* Sb [R-3m], Vac<sub>Sb</sub> migration, path: the easiest: ML-r2SCAN+rVV10 on a learned potential's paths activation barrier for hopping 0.36 eV
* Mg<sub>2</sub>FeH<sub>3</sub>F<sub>3</sub> [Fm-3m], at 300 kelvin: ML-DFT (r2SCAN) lattice thermal conductivity κ<sub>pure</sub> of isotopically pure material 7.7 W/m·K
* La7Ti7CuSnSb8 [F-43m]: ML-r2SCAN, quasi-harmonic to first order mean linear thermal expansion coefficient at room temperature from r2SCAN 10.4 ppm/°C
* ZnS(10-10) (P6<sub>3</sub>mc) [4H polytype]/TiGa<sub>3</sub>(112) (I4/mmm) interface: ML-r2SCAN+rVV10 (remark: this method failed a lab check) work of separation 1.12 J/m²
* MnZnSi<sub>3</sub>I<sub>6</sub>Br<sub>3</sub>O<sub>2</sub> [P-1]: ML-DFT (r2SCAN) ε<sub>elec</sub> from r2SCAN 3.49
* Re3Pd on amorphous ZrO2 with 7 O/nm² between them: ML-DFT (r2SCAN) (remark: a learned potential made the glass) work of separation W<sub>sep</sub> without relaxation 2.35 J/m²
* LaTa<sub>2</sub>TeS<sub>4</sub>I<sub>5</sub> [P4/nmm], (001) surface plane: ML-r2SCAN+rVV10 E<sub>surf</sub> 0.14 J/m²
* HfTlB [R-3m], (11-26) surface plane: ML-RPBE ΔE_N (RPBE) -1.08 eV
* TaCo [Fm-3m], (100) surface plane: ML-RPBE ΔE_H (RPBE) -0.65 eV
* LaSmO<sub>3</sub> [P-3m1], Vac<sub>La</sub>, at the defect's most favorable μ limit: ML-r2SCAN with HSE06 band edges (remark: further charges may be stable) formation energy for E<sub>F</sub> in the middle of the band gap 0.55 eV
* Au(111)/rhombohedral trifluoride-type AlF<sub>3</sub>(01−12) interface: ML-r2SCAN+rVV10 (remark: this method failed a lab check) work of separation 0.30 J/m²
* ZrAu [Cmcm], (111) surface plane: ML-r2SCAN+rVV10 E<sub>vac</sub> − E<sub>F</sub> 4.11 eV